# Machine-learning estimates for possibly hypothetical materials (not simulated directly)

According to an ML model of a learned potential, a-La₀.₆₁Si₀.₃₁Ta₀.₀₈O₁.₇₃₅ has a density ρ of 5.5 g/cm3.

According to an ML model of a learned potential, a-Ta₀.₅₆Si₀.₄₄OxNy (N/(N+O) = 0.12) has a density ρ of 5.0 g/cm3.

At the ML model of a learned potential level, a-Si₀.₈₇Sr₀.₁₃O₁.₈₇ shows a density ρ of 2.5 g/cm3.

According to an ML model of a learned potential, a-Ga₂₀S₅Se₇₅ has a density ρ of 4.3 g/cm3.

At the ML model of a learned potential level, a-As₂₅Se₆₁Si₁₄ shows a density ρ of 3.7 g/cm3.

At the ML model of a learned potential level, a-Al₀.₄₃Mg₀.₃₈Si₀.₁₉O₁.₄₀₅ shows a density ρ of 2.8 g/cm3.

According to an ML model of a learned potential, a-Sr₀.₅₅Si₀.₃₁Al₀.₁₄OxNy (N/(N+O) = 0.19) has a density ρ of 3.8 g/cm3.

According to an ML model of a learned potential, amorphous As62Al38 oxynitride with 32% N has a density ρ of 3.8 g/cm3.